Estimated by a model fitted to DFT

Compound & Theory & Remark & Interface separation energy [J/m2] \\
\hline
orthorhombic ditungsten carbide (010) grown on hexagonal zirconium(0001) & ML-r²SCAN+rVV10 & - & 5.14 \\
cubic LaPt₂(111) grown on cubic Cu₃Au(111) & ML-r²SCAN+rVV10 & - & 2.97 \\
P4/nmm SnO(001) on I-4 ZnGa2S4(100) & ML-r²SCAN+rVV10 & - & 0.27 \\
cubic potassium iodide (110) grown on cubic bismuth silicon oxide (110) & ML-r²SCAN+rVV10 & - & 0.6 \\
F-43m CdTe(110) on Pbcn AlTaO4(010) & ML-r²SCAN+rVV10 & - & 0.48 \\
cubic NdHg(111) grown on trigonal SrZn₂P₂(0001) & ML-r²SCAN+rVV10 & this method failed a lab check: work of separation & 1.59 \\
cubic nickel disilicide (111) grown on hexagonal gallium nitride (0001)B & ML-r²SCAN+rVV10 & this method failed a lab check: work of separation & 2.76 \\
tetragonal ditungsten boride (211) grown on cubic SrMg(110) & ML-r²SCAN+rVV10 & - & 2.53 \\
hexagonal tantalum disilicide (10-10) grown on tetragonal pentamolybdenum trisilicide (100) & ML-r²SCAN+rVV10 & - & 4.56 \\
monoclinic niobium diantimonide (10-1) grown on cubic lithium(100) & ML-r²SCAN+rVV10 & - & 1.85 \\
cubic yttrium dodecaboride (111) grown on cubic NdCd(110) & ML-r²SCAN+rVV10 & - & 3.35 \\
monoclinic indium niobate (110) grown on tetragonal copper gallium sulfide (110) & ML-r²SCAN+rVV10 & - & 1.13 \\